# Estimates from a network trained on simulations for real and hypothetical materials

formula & symmetry & functional & result \\
\hline
VCrB4 & I-4m2 & ML-DFT-r2SCAN & plasma frequency 3.52 eV \\
GdAl4NiMo & Pm & ML-DFT-r2SCAN & plasma frequency 2.86 eV \\
In7Cu4Y3 & P1 & ML-DFT-r2SCAN & plasma frequency 3.33 eV \\
ZnMg2Ba3 & Amm2 & ML-DFT-r2SCAN & plasma frequency 2.31 eV \\
FeLa3Ca & Pm-3m & ML-DFT-r2SCAN & plasma frequency 2.99 eV \\
Ti8AlGe2 & C2/m & ML-DFT-r2SCAN & plasma frequency 1.42 eV \\
ScPt5Si & P4/mmm & ML-DFT-r2SCAN & plasma frequency 4.32 eV \\
Sc4CoRu2In & R-3m & ML-DFT-r2SCAN & plasma frequency 3.07 eV \\
Ga2MoTi3 & P-3m1 & ML-DFT-r2SCAN & plasma frequency 1.87 eV \\
HfAgSi & P-6m2 & ML-DFT-r2SCAN & plasma frequency 3.51 eV \\
NiCdCa6 & R-3m & ML-DFT-r2SCAN & plasma frequency 2.95 eV \\
LiSc3Ga4 & I4/mmm & ML-DFT-r2SCAN & plasma frequency 3.91 eV \\
CuAlGe & I4/m & ML-DFT-r2SCAN & plasma frequency 5.72 eV \\
Ba2MnTaO6 & Fm-3m & ML-DFT-r2SCAN & plasma frequency 2.01 eV \\
V3Co2Pt2 & Cmmm & ML-DFT-r2SCAN & plasma frequency 3.67 eV \\
ZnRh2Sr2 & P222 & ML-DFT-r2SCAN & plasma frequency 2.56 eV \\
U2CoNi & Cmcm & ML-DFT-r2SCAN & plasma frequency 3.05 eV \\
Pt2YLa2 & P4/mbm & ML-DFT-r2SCAN & plasma frequency 2.90 eV \\
Zn3RuBa2As4 & P-4m2 & ML-DFT-r2SCAN & plasma frequency 3.51 eV \\
WNbSrO6 & P2_12_12_1 & ML-DFT-r2SCAN & plasma frequency 1.26 eV \\
Cu2GdKP2 & P-3m1 & ML-DFT-r2SCAN & plasma frequency 1.56 eV \\
Cu3PdCa4 & Pm & ML-DFT-r2SCAN & plasma frequency 4.02 eV \\
Sc3ZnGa3 & C2/m & ML-DFT-r2SCAN & plasma frequency 2.51 eV \\
Ti4Sc3TbSb8 & P4/mmm & ML-DFT-r2SCAN & plasma frequency 3.13 eV \\
La2MnIrN4 & P21/c & ML-DFT-r2SCAN & plasma frequency 1.53 eV \\
Pd3Au2P & R3m & ML-DFT-r2SCAN & plasma frequency 4.70 eV \\
Co2YbSi2 & Pmn2_1 & ML-DFT-r2SCAN & plasma frequency 2.52 eV \\
Sn5PdCu4 & P4/mmm & ML-DFT-r2SCAN & plasma frequency 7.19 eV \\
Mg14ScY & F-43m & ML-DFT-r2SCAN & plasma frequency 3.63 eV \\
PtPd2Hf3 & P2_1/m & ML-r2SCAN, from the Fermi surface & mean intraband plasma frequency 2.86 eV \\
In9Al4Sc2Mg3 & P2_1 & ML-DFT-r2SCAN & plasma frequency 4.57 eV \\
Zn3Ag2Cr2 & C2/m & ML-DFT-r2SCAN & plasma frequency 3.81 eV \\